Estimated by a model fitted to DFT

- 4H-SiC (P63mc), Mg on Si's site next to interstitial F: surrogate HSE06 (remark: shallow levels aren't counted) ε(0/-) − Ev 1 eV
- theta-aluminium oxide, titanium on the aluminum site next to sodium at an interstitial site: ML-predicted HSE06 (remark: shallow levels aren't counted) ε(+/0) − Ev 4.86 eV
- hafnium dioxide (Pca21), carbon on the oxygen site next to cadmium on the hafnium site: ML-HSE06 (remark: shallow levels aren't counted) ε(4+/2+) − Ev 2.72 eV